Estimates, from a fitted model

Each compound, then its ML-estimated formation enthalpy [eV/atom]
RbCa₂B₂H₁₁ is -0.43
La₃BiS₆ is -1.91
Ba₄Mg₂Tl₁₄RuAu₂ is -0.29
Na₂ReCl₆ is -1.40
NaZnN is -0.23
GdTmI₃Br₃ is -1.85
CoAsO₄ is -1.34
BaGd₃I₁₁ is -1.64
Bi₃Ga₃P₂Cl₁₈Br₆ is -0.99
Ag₆CsIO₁₂S₃ is -1.13
AsK₃Se₄ is -0.94
KAg9Te5 is -0.23
Cd2Sn is -0.01
Pb₂PdSe₆ is -0.30
bismuth monoxide is -1.03
YSb₂ is -0.86